Surrogate-model predictions

According to ML-predicted r2SCAN, mobile interstitial Ti carrying total charge +1 in wurtzite ZnO has a migration energy of 1 eV. According to estimated r2SCAN meta-GGA, interstitial vanadium diffusion in zincblende AlAs (space group F-43m) (neutral) has a migration barrier of 1.48 eV. At the ML-r2SCAN level, indium migration by the vacancy mechanism in SiC (space group F-43m) (3C, on Si's site, paired with a vacancy of Si, charge -2) shows an energy barrier for diffusion (excluding formation) of 3.94 eV.